Surrogate-model predictions for possibly hypothetical materials

C<sub>6</sub>H<sub>6</sub>AgNO<sub>2</sub> in P-1, neutral missing O atom, μ_O at the O-rich limit / ML-r2SCAN+rVV10 / energy of formation 2.82 eV
AgAl<sub>3</sub>As<sub>2</sub>Te<sub>2</sub> in P-4m2, neutral missing Te atom, μ_Te at the Te-rich limit / ML-r2SCAN meta-GGA / energy of formation 1.84 eV